Machine-learning estimates for materials that may not exist (not simulated directly)

| crystal | space group | case | functional | remark | result |
|---|---|---|---|---|---|
| R-3m Sb2Te3(0001) on P-3m1 AgScSe2(10-10) | - | - | ML-r²SCAN+rVV10 | this method failed a lab check | work of separation per unit area 0.3 J/m2 |
| C$_{12}$H$_{12}$BrPS | P-1 | - | ML-r²SCAN+rVV10 | - | m$_h$ 8 m₀ |
| 4H-SiC(0001) covered by Ni$_4$B$_3$ | - | - | ML-r2SCAN | - | specific interface energy γ$_i$ 1.7 J/m2 |
| Hf$_5$Te$_4$(100)/ZnAl$_2$O$_4$(100) stack | - | - | ML-r²SCAN+rVV10 | this method failed a lab check | work of separation per unit area 1.7 J/m2 |
| BiLuO$_3$ | C2/c | point defect N$_{\mathrm{O}}$, in the growth that favours it most | ML-r²SCAN with HSE06 band edges | further charges may be stable | defect formation energy with E$_F$ halfway between the VBM and CBM 3.4 eV |
| NbBi$_3$O$_7$ | P-1 | - | ML-r²SCAN+rVV10 | - | estimated VBM–CBM gap 2.7 eV |
| Y2Pd2Al | C2/c | - | ML-r2SCAN | - | estimated VBM–CBM gap 0.0 eV |
| Ag2Bi2WO7 | Cc | - | ML-r2SCAN | - | enthalpy of formation -1.4 eV/atom |
| Pt$_6$Ho$_2$B | R-3m | - | ML-r2SCAN | - | room-temperature resistivity 33 uOhm cm |
| In$_3$Ag$_2$Zn$_3$ | R32 | - | ML-r2SCAN | - | enthalpy of formation 0.0 eV/atom |
| interface of InSb$_{0.125}$As$_{0.875}$ with Ge$_{0.9375}$Si$_{0.0625}$ on a (001) In$_{0.75}$Al$_{0.25}$P substrate | - | - | ML-HSE06 with spin–orbit coupling | this method failed a lab check | conduction band offset ΔE$_c$ (positive if lower in InAs$_{0.875}$Sb$_{0.125}$) 0.4 eV |
| ordered BeSe$_{0.75}$S$_{0.25}$ | R3m | point defect v$_{\mathrm{Se}}$[0], Se-rich | ML-r2SCAN | - | formation enthalpy 5.0 eV |
| Ti$_3$HfSrO$_9$ | P-6c2 | strontium vacancy (v$_{\mathrm{Sr}}$) diffusion, ion charge: 2, path: the easiest | ML-r²SCAN on a learned potential's paths | - | E$_m$ 1.9 eV |
| TlF$_3$ | P6$_3$/m | point defect Cu$_{\mathrm{i}}$ | ML-r²SCAN with HSE06 band edges | further charges may be stable | transition level ε(-/0) measured from the VBM 4.2 eV |
| FeGdLa$_9$NO$_{13}$(10-10) surface | P-6m2 | from the bulk band edges | ML-r2SCAN | - | ionization potential (IP) 2.8 eV |
| Al$_3$BeAs$_3$S | Pmn2$_1$ | - | ML-HSEsol | - | static relative permittivity 10 |
| amorphous Ta19Se46Te35 | - | - | ML-r²SCAN with HSE06's shift | a learned potential made the glass; this method failed a lab check | estimated optical gap E$_{opt}$ from Tauc extrapolation 1.1 eV |
| NbIr | P2/m | (11-1) surface | ML-r2SCAN | - | surface formation energy 2.5 J/m2 |
| Ba$_4$P$_2$SeO$_{12}$ | R3m | point defect N$_{\mathrm{O}}$ | ML-DD-RSH-CAM | further charges may be stable | transition level ε(0/+) measured from the VBM 2.2 eV |
| monolayer Bi2Se3 on Pt3Sn(111) | - | - | ML-r²SCAN+rVV10 | - | unrelaxed separation energy per unit area 0.8 J/m2 |
| Tm3ScBi6Te18As12 | P63mc | - | ML-HSE06 | 4f levels left out | estimated VBM–CBM gap 0.8 eV |
| interface of Mg$_{0.5625}$Cd$_{0.4375}$S with ZnTe$_{0.375}$Se$_{0.625}$ on a (110) InP substrate | - | - | ML-HSE06 with spin–orbit coupling | this method failed a lab check | valence band offset ΔE$_v$ (positive if lower in ZnSe$_{0.625}$Te$_{0.375}$) -1.5 eV |
| amorphous Al61Fe39 oxide | - | - | ML-r²SCAN+rVV10 | a learned potential made the glass | formation energy per atom -2.8 eV/atom |
| NbTeAs4Ir3Pt3O24 | P42nm | - | ML-r²SCAN+U | - | m$_h$ 4 m₀ |